Surrogate-model predictions

Crystal, Space group, Case, Theory, Remark, Result
hexagonal GeO2, -, nearest-neighbour configuration of one Fe atom in an interstitial position and interstitial H, ML-HSE06, shallow levels aren't counted, +3/+2 transition level relative to the CBM (downward) 4.04 eV
rutile SnO2, P42/mnm, S-on-O substitution paired with one Y atom in place of a host Sn atom at nearest-neighbour distance, surrogate HSE06, shallow levels aren't counted, CBM-referenced depth of ε(+5/+3) 1.77 eV